Learned estimates of DFT results for real and hypothetical materials (not calculations):

Calculations on Fe incorporated on the Ca sublattice (Fe<sub>Ca</sub>) in GaCa<sub>2</sub>GeN (No. 11) with ML-r2SCAN with HSE06 band edges (remark: further charges may be stable) yield an acceptor level (−/0) above E<sub>v</sub> of 0.38 eV.

Calculations on Co incorporated on the Zr sublattice (Co<sub>Zr</sub>) in zircon (ZrSiO<sub>4</sub>) with ML-r2SCAN with HSE06 band edges (remark: further charges may be stable) yield an acceptor level (−/0) above E<sub>v</sub> of 1.34 eV.

Calculations on a Na monovacancy (V<sub>Na</sub>) in CsNa<sub>2</sub>HoP<sub>2</sub>O<sub>8</sub> (No. 164) with ML-r2SCAN with HSE06 band edges (remark: further charges may be stable; 4f levels left out) yield an acceptor level (−/0) above E<sub>v</sub> of 1.48 eV.

Calculations on B incorporated on the C sublattice (B<sub>C</sub>) in GeC (No. 160) with ML-HSE06 (remark: further charges may be stable) yield an acceptor level (−/0) above E<sub>v</sub> of 0.57 eV.

With ML-r2SCAN+rVV10 with HSE06 band edges, we obtain for a Sb monovacancy (V<sub>Sb</sub>) in MgSb<sub>2</sub> (No. 98) (remark: further charges may be stable) an acceptor level (−/0) above E<sub>v</sub> of 0.79 eV.

With ML-HSE06, we obtain for N at a substitutional site (N<sub>Se</sub>) in Se (No. 152) (remark: further charges may be stable) an acceptor level (−/0) above E<sub>v</sub> of 0.63 eV.

Calculations on Al incorporated on the Ge sublattice (Al<sub>Ge</sub>) in Ga<sub>4</sub>GeO<sub>8</sub> (No. 12) with ML-HSE06 (remark: further charges may be stable) yield an acceptor level (−/0) above E<sub>v</sub> of 0.95 eV.

Calculations on Sn incorporated on the P sublattice (Sn<sub>P</sub>) in TaEuK<sub>5</sub>P<sub>4</sub> (No. 9) with ML-DD-RSH-CAM (remark: further charges may be stable) yield an acceptor level (−/0) above E<sub>v</sub> of 1.50 eV.

With ML-HSE06, we obtain for C incorporated on the As sublattice (C<sub>As</sub>) in Ga<sub>4</sub>CdAs<sub>4</sub>S (No. 160) (remark: further charges may be stable) an acceptor level (−/0) above E<sub>v</sub> of 0.04 eV.

With ML-HSE06, we obtain for an Y monovacancy (V<sub>Y</sub>) in ScYTe<sub>2</sub>SeS (No. 2) (remark: further charges may be stable) an acceptor level (−/0) above E<sub>v</sub> of 0.19 eV.

With ML-r2SCAN with HSE06 band edges, we obtain for an Ag-on-In antisite defect (Ag<sub>In</sub>) in Ag<sub>2</sub>GaInTe<sub>5</sub>S<sub>2</sub> (No. 82) (remark: further charges may be stable) an acceptor level (−/0) above E<sub>v</sub> of 0.19 eV.

With ML-r2SCAN with HSE06 band edges, we obtain for C incorporated on the In sublattice (C<sub>In</sub>) in MoIn<sub>2</sub>O<sub>6</sub> (No. 136) (remark: further charges may be stable) an acceptor level (−/0) above E<sub>v</sub> of 2.61 eV.

Calculations on N on O's site in LaScO3 (Pnma) with ML-r2SCAN with HSE06 band edges (remark: further charges may be stable) yield an acceptor level (−/0) above E<sub>v</sub> of 2.11 eV.

With ML-DD-RSH-CAM, we obtain for As on Ge's site in GeO2 (Pbcn) (remark: further charges may be stable) an acceptor level (−/0) above E<sub>v</sub> of 5.11 eV.

With ML-r2SCAN with HSE06 band edges, we obtain for F incorporated on the O sublattice (F<sub>O</sub>) in NaPO<sub>3</sub> (No. 2) (remark: further charges may be stable) an acceptor level (−/0) above E<sub>v</sub> of 4.48 eV.

With ML-r2SCAN with HSE06 band edges, we obtain for K on Ca's site in CaLa2In2O7 (P42/mnm) (remark: further charges may be stable) an acceptor level (−/0) above E<sub>v</sub> of 0.68 eV.

With ML-DD-RSH-CAM, we obtain for a S monovacancy (V<sub>S</sub>) in ZnMgS<sub>2</sub> (No. 115) (remark: further charges may be stable) an acceptor level (−/0) above E<sub>v</sub> of 4.28 eV.

Calculations on a H monovacancy (V<sub>H</sub>) in ZnC<sub>4</sub>N<sub>2</sub>H<sub>4</sub>Cl<sub>2</sub> (No. 12) with ML-r2SCAN+rVV10 with HSE06 band edges (remark: further charges may be stable) yield an acceptor level (−/0) above E<sub>v</sub> of 3.63 eV.

With ML-r2SCAN with HSE06 band edges, we obtain for Li incorporated on the P sublattice (Li<sub>P</sub>) in Sr<sub>5</sub>GeP<sub>2</sub> (No. 19) (remark: further charges may be stable) an acceptor level (−/0) above E<sub>v</sub> of 0.61 eV.

With ML-r2SCAN with HSE06 band edges, we obtain for an As monovacancy (V<sub>As</sub>) in SrRbAs (No. 129) (remark: further charges may be stable) an acceptor level (−/0) above E<sub>v</sub> of 2.08 eV.

With ML-DD-RSH-CAM, we obtain for a Li monovacancy (V<sub>Li</sub>) in CdLi<sub>2</sub>SiTe<sub>4</sub> (No. 121) (remark: further charges may be stable) an acceptor level (−/0) above E<sub>v</sub> of 0.30 eV.

Calculations on Fe incorporated on the Hf sublattice (Fe<sub>Hf</sub>) in TiHfO<sub>4</sub> (No. 2) with ML-HSE06 (remark: further charges may be stable) yield an acceptor level (−/0) above E<sub>v</sub> of 0.81 eV.

Calculations on Nb incorporated on the W sublattice (Nb<sub>W</sub>) in WCu<sub>2</sub>O<sub>4</sub> (No. 2) with ML-r2SCAN with HSE06 band edges (remark: further charges may be stable) yield an acceptor level (−/0) above E<sub>v</sub> of 0.73 eV.